Neither calculated nor measured, every value below is a machine-learned model's estimate of what the named method would find. Some random noise has been added.

In the case of the Ba(110)/B-ended VB2(0001) (aluminium diboride structure) stack with N at a dose of 9.0e14 cm^-2 between the layers (remark: this method has passed no lab check, and failed one on pairs that react), the relaxed adhesion energy (work per area to split the interface, minimized over which surface keeps the impurity) from surrogate r2SCAN+rVV10 is 2.12 J/m².
In surrogate HSE06, the total neutral-cluster binding energy associated with a vacancy with two B and two Ge on neighbouring lattice sites in silicon is 2.8 eV.
Surrogate r2SCAN puts the dopant segregation energy (positive if the dopant prefers the semiconductor interior to every interface site) for the Nb3In/Si(111) heterointerface hosting interstitial vanadium (remark: an idealized interface) at -2.78 eV.
As for Ni(111) in contact with Ti-ended Ti3AlC2(0001) (312 MAX structure) across an interface containing 1.5 atoms/nm² of O (remark: not checked against measurements), the interfacial work of separation with surrogate r2SCAN comes out at 4.2 J/m2.
The surrogate r2SCAN result for the separation energy per unit area (after relaxation, impurity kept on the side that minimizes the energy) of the Au(111)/Re-ended ReB2(0001) (rhenium diboride structure) junction incorporating 5.9 atoms of C per square nanometre (remark: not checked against measurements) is 2.22 J/m².
For the Zr_i defect attached to the Sb2V complex in Ge (Fd-3m) (remark: all defects neutral), the binding energy of the added interstitial at the surrogate HSE06 level of theory is 2.3 eV.
In the surrogate HSE06 description of the In-on-Zn substitution in the first coordination shell of the Br_Te substitutional defect in zinc-blende ZnTe, the neutral-pair binding energy (positive when the pair is more stable than its separate neutral parts) is 0.3 eV.
The surrogate HSE06 value of the neutral-state binding energy for substitutional Ca in the first coordination shell of Sn on the Ge sublattice in Ge (Fd-3m) is 0.5 eV.
The dopant segregation energy (positive if the dopant prefers the semiconductor interior to every interface site) that surrogate r2SCAN assigns to interstitial Mn at the interface of Si(110) with an overlayer of CuS2 (relaxed from COD 9000742) (remark: an idealized interface) is about -2.4 eV.
Our surrogate r2SCAN+rVV10 estimate of the relaxed film-substrate work of separation for Ag(111) in contact with Pd2Si(10-11) (Fe2P structure) across an interface containing a sheet density of 2.3e14 Zr atoms per cm² (remark: this method has passed no lab check, and failed one on pairs that react) is 2.3 J/m2.
For the binding energy (drop in energy from two distant neutral defects to one neutral pair) for vanadium substituting for Ga and an interstitial Ru atom in adjacent positions in the InGaAs2 lattice, the surrogate HSE06 value is about 1.44 eV.
Method: surrogate HSE06; property: pair binding energy; structure: the 1NN complex of one As atom in place of a host O atom with N substituting for O in monoclinic ZrO2 (remark: all defects neutral); value: about 0.28 eV.
